ML-r2SCAN+rVV10 gives Fe (110)/MgSiN$_2$ (010) (remark: this method failed a lab check) a work of separation W$_{sep}$ of 2.40 J m⁻². ML-HSE06+SOC gives the interface of Cd$_{0.6875}$Mg$_{0.3125}$S$_{0.75}$Se$_{0.25}$ with ZnS$_{1-x}$Te$_x$ (x = 0.8125) on a (001) InP substrate (remark: this method failed a lab check) an electron barrier from Cd$_{0.6875}$Mg$_{0.3125}$S$_{0.75}$Se$_{0.25}$ into ZnS$_{0.1875}$Te$_{0.8125}$ of 0.83 eV. ML-r2SCAN+rVV10 with HSE06 band edges gives NiAl(110) on CaO(001) (rock salt structure) an electron barrier height of 2.33 eV. ML-HSE gives GdNbO$_{48}$Sn$_{22}$ (space group #12) an ε$_∞$ of 4.01. ML-r²SCAN predicts that AgInMg$_6$ (space group #187) has an estimated energy gap of 0.00 eV. an ML model of the study of adsorption in HSE06+D4 (starting from r2SCAN+rVV10's structures) predicts that MoPt$_3$Rh$_5$(0001) (space group #166) has a CO adsorption energy (HSE06+D4) of -1.62 eV. ML-r2SCAN+rVV10 gives C$_{11}$H$_8$Br$_3$MgCl$_3$O (space group #12) a m$_h$ of 5.6 mₑ. ML-r2SCAN+rVV10 gives C14H8CdN4O4 (space group P21/c) a rigidity modulus of 9.0 GPa.